At the ML-r²SCAN level, an amorphous SiO2/HfO2 gate stack with 10.9×10¹⁴ cations/cm² in its 50% Mo–50% Zr oxide dipole layer (remark: a learned potential made the glass; this method failed a lab check; the HfO2 is largely crystalline) shows a threshold-voltage change (ΔV_TH) of -0.177 V.